These calculated values have been blurred a little, so none is exact

## α-quartz SiO2, Ga on Si's site next to P on Si's site
approximate HSE06 results
remark: the host may rearrange around Ga_Si–P_Si(-2)
0/-2 transition level relative to the CBM (downward): 1.36 eV